Properties predicted by machine learning for real and hypothetical materials (not simulated directly).

ML-HSE gives Bi2CuCoO6 (P1) a clamped-ion dielectric permittivity ε(∞) of 7.6.

ML-r²SCAN gives Cs2Ti(IO3)6 (R-3) a clamped-ion dielectric permittivity ε(∞) of 4.0.

ML-HSE06, on the structure from r2SCAN+rVV10 gives In3AlSb4 (P-43m) a high-frequency dielectric constant (HSE06) of 12.

ML-r2SCAN and r2SCAN+rVV10 predicts that ScAgTeSe (R-3m) has a clamped-ion dielectric permittivity ε(∞) of 11.

ML-HSE predicts that MgIrF6 (R-3) has a clamped-ion dielectric permittivity ε(∞) of 2.4.

ML-r2SCAN0 gives Rb2Te4O9 (P1) a clamped-ion dielectric permittivity ε(∞) of 3.2.

ML-r²SCAN gives Fe7O5F11 (C2) a clamped-ion permittivity ε_∞ computed with the r2SCAN functional of 4.1.

ML-GGA-PBEsol predicts that LiGaTiGeO6 (Cm) has a clamped-ion dielectric permittivity ε(∞) of 4.7.